W3Ta4 [Cm] / ML-r2SCAN meta-GGA / estimated electronic band gap Eg with SOC included: 0.0 eV
Mg2CaSr3Ba2Si4O16 [P3m1] / ML-HSE06 hybrid DFT / estimated electronic band gap Eg with SOC included: 6.7 eV